Estimated by a model fitted to DFT

β-Ga2O3, I_O substitutional defect next to Li substituting for Ga by ML-HSE06 (remark: shallow levels aren't counted) → +3/+1 level below the conduction band minimum 2.98 eV
rock-salt MgO, nearest-neighbour pair of substitutional Zr on the Mg site and one B atom in place of a host Mg atom by estimated HSE06 (remark: shallow levels aren't counted) → -1/-2 level below the conduction band minimum 0.09 eV
cubic In2O3, N on O's site next to interstitial C by surrogate HSE06 (remark: shallow levels aren't counted) → +3/+1 transition level relative to the CBM (downward) 0.4 eV
α-quartz SiO2 (P3221), single Ga atom replacing O as a nearest neighbour of the C_O substitutional defect by ML-estimated HSE06 (remark: shallow levels aren't counted) → +1/0 transition level relative to the CBM (downward) 3.99 eV